Values estimated by a neural network for possibly hypothetical materials (not calculations):

| crystal | space group | case | functional | remark | result |
|---|---|---|---|---|---|
| amorphous Ge27Se52Te21 | - | - | ML-r2SCAN+rVV10 | a learned potential made the glass | mean coordination 2.5 |
| Ba2MgTa3Ge4 | P-4m2 | - | ML-r²SCAN | - | longitudinal sound speed 4.06 km/s |
| Rb4ZnCo3Ge5WO20 | C2 | - | ML-r2SCAN+U | - | predicted least direct gap 2.22 eV |
| CdGaLaTe3S | C2 | - | ML-HSE06 | - | predicted least direct gap 1.68 eV |
| SrSn | P4/mmm | - | ML-r²SCAN | - | permittivity at 633 nm (ε2) 11.1 |
| Ba2CaSi2O7 | P-421m | - | ML-r²SCAN | - | hole mass (in the ab plane) 9.0 m_e |
| La2Ni2Ag15 | R-3m | - | ML-r²SCAN | - | interband ε2 (1.25 eV) 28.5 |
| NiCuZnGa | P4mm | - | ML-r²SCAN | - | daylight through a 10 nm film 41.6 % |
| Ir4Al | I4/m | - | ML-r²SCAN | - | cohesive energy 6.76 eV/atom |
| calcium sulphate | P21/c | - | ML-r²SCAN | - | distance to the next valence band 0.002 eV |
| ScSr14W | Cmmm | - | ML-r²SCAN | - | plasmonic quality −ε1/ε2 at 633 nm 0.99 |
| CaCd2Sb2 | P-3m1 | - | ML-r²SCAN | - | reflectance below the gap 0.324 |
| Ag3TaS4 | Pmn21 | - | ML-r2SCAN shifted to the HSE06 gap | - | direct absorption at 589 nm 0.0 per μm |
| CrCuAu6 | P4/mmm | - | ML-r²SCAN | - | daylight through a 10 nm film 37.6 % |
| Ge2MoSe6 | P-6m2 | interstitial Ge | ML-r2SCAN+rVV10 with HSE06 band edges | further charges may be stable | transition level below conduction band (+1/0) 0.50 eV |
| amorphous Hf68Y28Ge4 oxide | - | - | ML-r2SCAN with HSE06's shift | a learned potential made the glass; this method failed a lab check | refractive index at 633 nm 2.049 |